Machine-learning estimates, not calculations

formula & functional & remark & work of separation [J/m²] \\
\hline
Cmc2₁ Ag₅SbS₄(110) with an Im3̄m iron(110) overlayer & surrogate r2SCAN+rVV10 & this method failed a lab check: work of separation & 2.36 \\
Pnma BaCeO3(010) on I-4 ZnAl2Te4(100) & surrogate r2SCAN+rVV10 & - & 0.47 \\
Fd3̄m LaMg₂(110) with a P2₁/m Nb₂Se₃(101̄) overlayer & surrogate r2SCAN+rVV10 & - & 1.67 \\
R-3m CuRhO2(10-11) on Fddd SrN6(001) & surrogate r2SCAN+rVV10 & - & 1.09 \\
Na(110) on TiO2(101) (rutile structure) & surrogate r2SCAN+rVV10 & this method failed a lab check: a work of adhesion's change between two substrates & 1.2 \\
R3̄m strontium orthovanadate (0001) with a Pm3̄m ScPd₃(111) overlayer & surrogate r2SCAN+rVV10 & this method failed a lab check: work of separation & 1.27 \\
Fd3̄m germanium(110) with a Fm3̄m lead(100) overlayer & surrogate r2SCAN+rVV10 & this method failed a lab check: work of separation & 1.18 \\
P4/nmm InBi(001) on Fm-3m LiBr(100) & surrogate r2SCAN+rVV10 & this method failed a lab check: work of separation & 0.21 \\
Fddd titanium disilicide (010) with a P6̄m2 molybdenum phosphide (101̄1) overlayer & surrogate r2SCAN+rVV10 & - & 3.44 \\
Immm CsS(010) with a R3̄m Bi₄Te₃(101̄4) overlayer & surrogate r2SCAN+rVV10 & - & 0.37 \\
I4/mmm molybdenum disilicide (110) with a Pm3̄m Cu₃Au(100) overlayer & surrogate r2SCAN+rVV10 & - & 3.54 \\
P3̄m1 barium magnesium niobate (011̄1) with a Fm3̄m Co₂MnSn(110) overlayer & surrogate r2SCAN+rVV10 & this method failed a lab check: work of separation & 1.71 \\
R3̄m barium hexafluorosilicate (112̄0) with a Pm3̄m MgAg(100) overlayer & surrogate r2SCAN+rVV10 & this method failed a lab check: work of separation & 0.56 \\
Fm3̄m terbium nitride (100) with a Fd3̄m LaRu₂(100) overlayer & surrogate r2SCAN+rVV10 & this method failed a lab check: work of separation & 2.19 \\
Pm3̄m RbHgF₃(100) with a Pm3̄n tungsten(100) overlayer & surrogate r2SCAN+rVV10 & this method failed a lab check: work of separation & 3.61 \\
Fm3̄m strontium oxide (100) with a Fm3̄m copper(111) overlayer & surrogate r2SCAN+rVV10 & this method failed a lab check: work of separation & 0.8 \\
Fddd titanium disilicide (001) with a P6₃/mmc Nb₄AlC₃(0001) overlayer & surrogate r2SCAN+rVV10 & - & 4.35 \\
Pm3̄m HoTl(100) with a P6/mmm yttrium diboride (101̄1) overlayer & surrogate r2SCAN+rVV10 & - & 2.59 \\
R3̄m sodium bifluoride (011̄2) with a Pm3̄m trinickel silicide (110) overlayer & surrogate r2SCAN+rVV10 & this method failed a lab check: work of separation & 0.83 \\
Fm3̄m PmPo(100) with a P4₂/mnm molybdenum dioxide (001) overlayer & surrogate r2SCAN+rVV10 & - & 1.84 \\
Fm-3m HoS(100) on Fm-3m NaCl(110) & surrogate r2SCAN+rVV10 & this method failed a lab check: work of separation & 0.57 \\
I4/m Nb₄N₅(100) with a Fm3̄m holmium arsenide (100) overlayer & surrogate r2SCAN+rVV10 & - & 1.72 \\
Cmcm NiB(010) on P6/mmm BaAg5(10-10) & surrogate r2SCAN+rVV10 & - & 1.87 \\
P-3m1 La2O3(0001) on P213 RuGe(100) & surrogate r2SCAN+rVV10 & - & 1.45 \\